Properties predicted by machine learning for possibly hypothetical materials

When CaAu2CoSi (P4/nmm) is calculated with ML-r2SCAN meta-GGA, the plasma energy ħω_p is 3.39 eV.
When single-layer WS2 contacted by Ti3C2Cl2 is calculated with ML-r2SCAN+rVV10 with HSE06 band edges (remark: this method failed a lab check), the Schottky barrier height for electrons is 0.83 eV.